Machine-learning estimates for materials that may not exist.

NbCrN–c-BN (110) interface by ML-DFT (r2SCAN) -> energy per unit interface area 2.67 J m-2
TiH2–SiGe (110) interface by ML-DFT (r2SCAN) -> energy per unit interface area 1.07 J m-2
MoIr–CdZnTe2 (001) interface by ML-DFT (r2SCAN) -> energy per unit interface area 1.47 J m-2
YSb on diamond(111) by ML-DFT (r2SCAN) -> energy per unit interface area 3.41 J m-2
Mo on AlP(001) by ML-DFT (r2SCAN) -> energy per unit interface area 1.38 J m-2
V3Ir–CdTe (110) interface by ML-DFT (r2SCAN) -> energy per unit interface area 1.62 J m-2
ScNi5–Cd2SeTe (001) interface by ML-DFT (r2SCAN) -> energy per unit interface area 0.27 J m-2
Hf2Au–GaAs (110) interface by ML-DFT (r2SCAN) -> energy per unit interface area 0.40 J m-2
TiSi2–β-Ga2O3 (010) interface by ML-DFT (r2SCAN) -> energy per unit interface area 0.19 J m-2
MgIr2–H-terminated diamond (001) interface by ML-DFT (r2SCAN) -> energy per unit interface area 1.88 J m-2
TaNi3–AlGaAs2 (001) interface by ML-DFT (r2SCAN) -> energy per unit interface area 1.14 J m-2
TaB2–H-terminated diamond (111) interface by ML-DFT (r2SCAN) -> energy per unit interface area 1.08 J m-2
NbC–GaAs (001) interface by ML-DFT (r2SCAN) -> energy per unit interface area 0.84 J m-2
ScPd–ZnSe (001) interface by ML-DFT (r2SCAN) -> energy per unit interface area -0.39 J m-2
ZrAl3–ZnO (0001) interface by ML-DFT (r2SCAN) -> energy per unit interface area -3.59 J m-2
MgEr–InAs (110) interface by ML-DFT (r2SCAN) -> energy per unit interface area -1.96 J m-2
WGe2–6H-SiC (0001) interface by ML-DFT (r2SCAN) -> energy per unit interface area 2.06 J m-2
Hf5Si3–GaP (110) interface by ML-DFT (r2SCAN) -> energy per unit interface area 0.41 J m-2
PdGa5–Ga2AsSb (001) interface by ML-DFT (r2SCAN) -> energy per unit interface area 0.46 J m-2
LaZn–ZnSe (001) interface by ML-DFT (r2SCAN) -> energy per unit interface area -1.93 J m-2
ErSb–BAs (001) interface by ML-DFT (r2SCAN) -> energy per unit interface area 0.61 J m-2
VRh–BeTe (001) interface by ML-DFT (r2SCAN) -> energy per unit interface area 0.86 J m-2
CuS2–InAs (001) interface by ML-DFT (r2SCAN) -> energy per unit interface area 0.01 J m-2
VN–GaSb (110) interface by ML-DFT (r2SCAN) -> energy per unit interface area 0.95 J m-2
TiAl3–AlGaAs2 (110) interface by ML-DFT (r2SCAN) -> energy per unit interface area 1.08 J m-2
ZrNi–InAlP2 (110) interface by ML-DFT (r2SCAN) -> energy per unit interface area -0.39 J m-2
Nb–GaSb (001) interface by ML-DFT (r2SCAN) -> energy per unit interface area 0.48 J m-2
Cu on ZnTe(001) by ML-DFT (r2SCAN) -> energy per unit interface area 1.14 J m-2
Ag3In on InAlAs2(001) by ML-DFT (r2SCAN) -> energy per unit interface area 0.65 J m-2
Hf5Si3–Si (110) interface, with P segregation by ML-DFT (r2SCAN) -> energy per unit interface area 0.67 J m-2
Cr on ZnO(10-10) by ML-DFT (r2SCAN) -> energy per unit interface area 1.54 J m-2
Ti2In5–AlAs (110) interface by ML-DFT (r2SCAN) -> energy per unit interface area 0.90 J m-2